Values estimated by a neural network.

Crystal & Space group & System & Theory & Remark & Result \\
\hline
Hf3Pt3As4 & I-43d & As migration by the vacancy mechanism, charge: 2, path: the easiest & ML-r2SCAN+rVV10 on a learned potential's paths & - & migration barrier E$_m$ 1.10 eV \\
a-B$_{15}$C$_9$Co$_{76}$ & - & - & ML-r²SCAN & a learned potential made the glass & energy of formation from the elements 0.13 eV/atom \\
(001)-oriented Ti$_4$C$_5$ surface & I4/m, no. 87 & - & ML-RPBE & - & ΔE_CO* (RPBE) -1.28 eV \\
ScPdY & F$\bar{4}$3m, no. 216 & Sc vacancy diffusion, path: the easiest & ML-HSE06 on a learned potential's paths & - & migration barrier E$_m$ 0.73 eV \\